Within ML-DFT-r2SCAN, TiV4Ru5 (space group P4/mmm) is found to have a modulus of elasticity in shear of 99 GPa.
Within ML-DFT-r2SCAN, a film of largely disordered PbRh on amorphous Al2O3, interfacial oxygen 7 nm⁻² (remark: a learned potential made the glass; this method failed a lab check) is found to have a gate electrode EWF of 5.5 eV.
Within ML-r2SCAN and HSE06, CuB2S4O16 (space group P-1) is found to have an ion-clamped dielectric constant of 2.4.
A fluorine substitutional on oxygen (F_O) in dicalcium silicate (Ca2SiO4) (space group I4/mmm) was studied in ML-r2SCAN with HSE06 band edges (remark: further charges may be stable), where its transition level ε(+1/0) measured from the VBM equals 5.9 eV.
Within ML-r2SCAN+rVV10, BaGeO2 (space group R-3m) is found to have a modulus of elasticity in shear of 23 GPa.
Within ML-HSE06, on the structure from r2SCAN+U, Cu2HfO4 (space group I41/a) is found to have an ion-clamped dielectric constant of 5.3.
Within ML-r2SCAN+rVV10, Ga4SiSn3GeSb2Te5 (space group R3m) is found to have a lattice contribution to the thermal conductivity at 300 K (directional average, single isotope per element, r2SCAN + BTE) of 7 W/m-K.
Within ML-r2SCAN+rVV10 with HSE06 band edges, Fd-3m C(110) on R-3m BaSiF6(11-20) is found to have a valence-band offset (film minus the substrate) of 3.6 eV.
Within ML-DFT-r2SCAN, MoOsIr2 (space group P2/m) is found to have a ΔH_f of -0.2 eV/atom.
A fluorine monovacancy (V_F) in TlTeO3F (space group P21) was studied in ML-r2SCAN with HSE06 band edges (remark: further charges may be stable), where its transition level ε(0/−1) measured from the VBM equals 2.7 eV.
Within ML-HSEsol, Ga3As4H3 (space group Cmc21) is found to have an ion-clamped dielectric constant of 8.
cesium hexabromostannate (Cs2SnBr6) (space group Fm-3m) was studied in ML-r2SCAN+rVV10 (remark: without LO-TO splitting), where its ω_max(Γ) equals 210 cm⁻¹.